Machine-learning estimates, not calculations

| Compound | Method | Remark | Result |
|---|---|---|---|
| AlB2-type YSi2 (10-10)/LaInO3 (100) interface | estimated r2SCAN+rVV10 | this method failed a lab check: work of separation | separation work 1.24 J/m² |
| In (110)/Si2CN4 (100) interface | estimated r2SCAN+rVV10 | this method failed a lab check: work of separation | separation work 0.95 J/m² |
| ZrB2 (10-11)/LaSn3 (110) interface | estimated r2SCAN+rVV10 | - | separation work 1.85 J/m² |
| Ti2C (111)/SiC (100) [F-43m] interface | estimated r2SCAN+rVV10 | this method failed a lab check: work of separation | separation work 6.48 J/m² |
| FeAl6 (100)/Hf3AlN (010) interface | estimated r2SCAN+rVV10 | - | separation work 3.63 J/m² |
| cubic La (100)/Ca2PI (0001) interface | estimated r2SCAN+rVV10 | this method failed a lab check: work of separation | separation work 0.57 J/m² |
| Be (10-11)/Ti3O (10-10) interface | estimated r2SCAN+rVV10 | - | separation work 3.14 J/m² |
| Pt3Sn (111) on RhSi (001) | estimated r2SCAN+rVV10 | this method has passed no lab check, and failed one on pairs that react | ideal work of separation (W_sep) 2.76 J/m² |
| ScAl3 (110)/MnPt (110) interface | estimated r2SCAN+rVV10 | - | separation work 3.32 J/m² |
| AlGaN2 (100) [wurtzite (11-20)]/CaP (10-10) interface | estimated r2SCAN+rVV10 | - | separation work 1.56 J/m² |
| Rh (111) on LiGaO2 (100) | estimated r2SCAN+rVV10 | this method failed a lab check: a work of adhesion's change between two substrates | ideal work of separation (W_sep) 2.07 J/m² |
| SrCl2 (111)/Ca2AsI (0001) interface | estimated r2SCAN+rVV10 | - | separation work 0.44 J/m² |
| Pd3Sn (100)/ZnSnAs2 (110) interface | estimated r2SCAN+rVV10 | this method failed a lab check: work of separation | separation work 2.45 J/m² |
| Ti2AlN (0001)/Ti3Ge (101) interface | estimated r2SCAN+rVV10 | - | separation work 4.06 J/m² |
| Pm-3m NiAl(111) on P4/mmm TiAl(001) | estimated r2SCAN+rVV10 | - | separation work 4.4 J/m² |
| Ir2P (110)/Tl2PtCl6 (110) interface | estimated r2SCAN+rVV10 | this method failed a lab check: work of separation | separation work 0.74 J/m² |
| LaInO3 (100)/Ba3V2O8 (01-12) interface | estimated r2SCAN+rVV10 | - | separation work 1.19 J/m² |
| TiSi2 (010) [Cmcm]/CaPdF6 (10-11) interface | estimated r2SCAN+rVV10 | this method failed a lab check: work of separation | separation work 4.21 J/m² |
| Pt2B (10-10)/Re (0001) interface | estimated r2SCAN+rVV10 | - | separation work 4.49 J/m² |
| Ta4AlC3 (0001)/Ni3Sn4 (100) interface | estimated r2SCAN+rVV10 | - | separation work 3.85 J/m² |
| Al (111) on NaTaO3 (120) | estimated r2SCAN+rVV10 | this method failed a lab check: a work of adhesion's change between two substrates | ideal work of separation (W_sep) 0.91 J/m² |
| PtSi (101)/HfH2 (101) interface | estimated r2SCAN+rVV10 | - | separation work 2.68 J/m² |
| P-31c Ti6O(0001) on P21/m HfS3(001) | estimated r2SCAN+rVV10 | this method failed a lab check: work of separation | separation work 4.13 J/m² |
| Nb2O5 (100)/Ta3N5 (001) interface | estimated r2SCAN+rVV10 | - | separation work 1.42 J/m² |
| cubic TaN (100)/Te2SO7 (010) interface | estimated r2SCAN+rVV10 | this method failed a lab check: work of separation | separation work 0.97 J/m² |
| Pm-3m NbO(100) on Pm-3m Ti3AlN(100) | estimated r2SCAN+rVV10 | - | separation work 4.61 J/m² |
| P63/mmc Zr(0001) on Immm V3B4(112) | estimated r2SCAN+rVV10 | - | separation work 4.46 J/m² |
| CoSn2 (101)/LuMg (110) interface | estimated r2SCAN+rVV10 | - | separation work 2.32 J/m² |
| I4/mmm Ca4Bi2O(001) on P3121 GaAsO4(01-12) | estimated r2SCAN+rVV10 | - | separation work 1.25 J/m² |
| Pm-3m Ti3AlN(110) on Pm-3m CsAu(100) | estimated r2SCAN+rVV10 | this method failed a lab check: work of separation | separation work 1.65 J/m² |
| Ta2Ni (110)/Ba2ZrO4 (001) interface | estimated r2SCAN+rVV10 | this method failed a lab check: work of separation | separation work 1.99 J/m² |
| ZrB12 (100)/Ba2OTe (001) interface | estimated r2SCAN+rVV10 | this method failed a lab check: work of separation | separation work 1.09 J/m² |